Machine-learning estimates, not calculations

We ran surrogate r2SCAN+rVV10 on ditantalum boride (001) [I4/mcm] on top of Co2FeSi (100) [Fm-3m] and found that its ideal work of separation is 5.48 J/m². We ran surrogate r2SCAN+rVV10 on Cr5B3 (101) [I4/mcm] on top of Nb3Te (110) [Pm-3n] and found that its ideal work of separation is 5.67 J/m². When tantalum diboride (10-11) [P6/mmm] on top of zirconium (0001) [P63/mmc] is calculated with surrogate r2SCAN+rVV10, the ideal work of separation is 4.35 J/m². We ran surrogate r2SCAN+rVV10 on copper (110) [Fm-3m] on top of Mo2GaC (0001) [P63/mmc] and found that its ideal work of separation is 4.16 J/m².